Q: What does ML-DFT (r2SCAN) give for Zr2Ir2In (space group #127)?
A: The ω_p is 3.98 eV.

Task: estimate the ML-DFT (r2SCAN) result for Sc3Al3Ge2B (space group #189).
Answer: ω_p 3.33 eV

Q: What does ML-r2SCAN+rVV10 give for Y4SbAs2O (space group #10)?
A: The ω_p is 3.12 eV.

Q: What does ML-DFT (r2SCAN) give for Nb6Mn5Si (space group #71)?
A: The ω_p is 3.42 eV.

Task: estimate the ML-DFT (r2SCAN) result for Ca2InFeRh (space group #8).
Answer: ω_p 2.65 eV

Task: estimate the ML-DFT (r2SCAN) result for La2Sc3Mn3Ga3Pd2 (space group #164).
Answer: ω_p 2.01 eV

Q: What does ML-DFT (r2SCAN) give for BaSrAlGaAu2 (space group #46)?
A: The ω_p is 3.50 eV.

Task: estimate the ML-DFT (r2SCAN) result for Al12InCu9Ag3W3 (space group #71).
Answer: ω_p 3.59 eV